Estimates, from a fitted model

# ML-estimated volume per atom [Å³]; ML-estimated bulk modulus [GPa]; ML-estimated thermal conductivity λ [W m⁻¹ K⁻¹]; ML-estimated melting point [kelvin]
Sc5Fe2F21 14.7 70 4.37 1400
LaNiTl 23 68 6.8 1200
Ho3Sb5S12 24 41.1 0.96 1100
Sc6PdTe2 22 75 4.01 1800
Sm2Zn0.95Sr0.05O4 14.4 132 2.48 2000
Rb2Ni2S3 25 25.9 1.79 1100
BaMgFe4O8 13.3 102 4.19 1800
hexagonal Pr(KO)3 [P6_3/m] 21 44.8 1.62 1300